UGa9Sn2P2O22 [Pmma] / ML-DD-r²SCANH with spin-orbit coupling / predicted energy gap 3.37 eV
C15H10F3NO2 [P2_1] / ML-HSE06 / predicted energy gap 4.04 eV
Li2MgGeTeS3 [Cm] / ML-GW (G0W0 from r²SCAN) / predicted energy gap 3.20 eV
Mn2P2O7·2H2O [P21/c] / ML-HSE06 / predicted energy gap 5.03 eV
Ga2GeO5 [C2/m] / ML-HSE06 / predicted energy gap 4.42 eV
P3Rh3Se2S [Fdd2] / an ML model of an optimally tuned hybrid with spin-orbit coupling / predicted energy gap 0.95 eV
CaTa2Te6O9F21 [P2_1/c] / ML-HSE06 / predicted energy gap 0.75 eV
Cr4ZnGeN2 [P-6m2] / ML-HSE06 / predicted energy gap 0.00 eV
Sn4SiS6 [Cc] / ML-DD-r²SCANH with spin-orbit coupling / predicted energy gap 2.09 eV
ordered Li4Mg1.5Zn1.5S5 [Pmm2] / ML-HSE06 / predicted energy gap 3.85 eV
Li3YP2 [Ia-3] / ML-HSE06 / predicted energy gap 1.68 eV
GeSr9 [R3m] / ML-HSE06+D3 / predicted energy gap 0.00 eV
Li2CuAs [F-43m] / an ML model of an optimally tuned hybrid with spin-orbit coupling / predicted energy gap 1.01 eV
RbAgS3 [C2/c] / ML-HSE06 / predicted energy gap 2.19 eV
LiMgN [P-3m1] / ML-HSE06 / predicted energy gap 3.06 eV
La3Ag3TiSe8 [C2] / ML-HSE06 / predicted energy gap 1.17 eV